Neural-network predictions for known or invented materials.

Calculations on the (111) surface of CaBeVBN4 (P1) with ML-r²SCAN yield an ionization potential of 4.44 eV.

With ML-r²SCAN, we obtain for the (111) facet of bixbyite neodymium oxide (remark: 4f levels left out) an ionization potential of 5.24 eV.

With ML-r²SCAN+rVV10, we obtain for the (10-14) facet of CsYSe2 (No. 166) an ionization potential of 4.50 eV.

With ML-r²SCAN, we obtain for the (001) facet of Ba3Si2Sb4 (No. 15) an ionization potential of 3.94 eV.